Estimates from a network trained on simulations for real and hypothetical materials:

Within ML-DFT-r2SCAN, a tetragonal chromium niobium oxide CrNb12O8(100) slab (No. 123) is found to have a surface energy of 1.71 J/m².
triclinic sodium silver palladium fluoride Na2AgPdF6 (No. 1) was studied in ML-DFT-HSE06, where its predicted band gap equals 1.77 eV.
Ru11HIO47 (P1) was studied in ML-DFT-HSE06, where its predicted band gap equals 2.55 eV.
Ce2SiO4Te (Pbcm) was studied in ML-DFT-HSE06, where its predicted band gap equals 2.85 eV.
Within ML-DFT-r2SCAN, RbNaHfS3 (C2/m) is found to have a predicted band gap of 2.48 eV.
Within ML-r2SCAN+rVV10 with HSE06 band edges, Fm-3m SrCl2(111) on P4mm BaTiO3(100) is found to have a valence offset (film less substrate) of -0.22 eV.
the a-Ge0.9Ga0.1O1.95/4H-SiC interface was studied in ML-r2SCAN with hybrid band edges (remark: a learned potential made the glass; this method failed a lab check), where its electron barrier equals -0.05 eV.
a hexagonal niobium molybdenum nickel carbide Nb3Mo2Ni3C(21-30) slab (No. 193) was studied in ML-DFT-r2SCAN, where its work function equals 4.19 eV.